Properties predicted by machine learning for known or invented materials (not first-principles results):

When two-layer Mg2Tl2Se5 is calculated with ML-r2SCAN+rVV10 (remark: this method failed a lab check), the work of separation W_sep is 0.284 J/m2.

When two-layer SiTiS4 is calculated with ML-r2SCAN+rVV10 (remark: this method failed a lab check), the work of separation W_sep is 0.274 J/m2.

We ran ML-r2SCAN+rVV10 on two-layer Mo6AgSe6 (remark: this method failed a lab check) and found that its work of separation W_sep is 0.360 J/m2.

We ran ML-r2SCAN+rVV10 on two-layer Sb3TeI7 (remark: this method failed a lab check) and found that its work of separation W_sep is 0.217 J/m2.

When two-layer SnCPH3O3 is calculated with ML-r2SCAN+rVV10 (remark: this method failed a lab check), the work of separation W_sep is 0.205 J/m2.

We ran ML-r2SCAN+rVV10 on two-layer NiI2O8 (remark: this method failed a lab check) and found that its work of separation W_sep is 0.502 J/m2.

We ran ML-r2SCAN+rVV10 on two-layer HfTe2 (remark: this method failed a lab check) and found that its work of separation W_sep is 0.310 J/m2.

When two-layer Sb2SeS2 is calculated with ML-r2SCAN+rVV10 (remark: this method failed a lab check), the work of separation W_sep is 0.287 J/m2.

When two-layer ThGeTe is calculated with ML-r2SCAN+rVV10 (remark: this method failed a lab check), the work of separation W_sep is 0.365 J/m2.

We ran ML-r2SCAN+rVV10 on two-layer NbReTe4 (remark: this method failed a lab check) and found that its work of separation W_sep is 0.347 J/m2.

When two-layer SrCl2 is calculated with ML-r2SCAN+rVV10 (remark: this method failed a lab check), the work of separation W_sep is 0.266 J/m2.

When two-layer KInBr4O12 is calculated with ML-r2SCAN+rVV10 (remark: this method failed a lab check), the work of separation W_sep is 0.507 J/m2.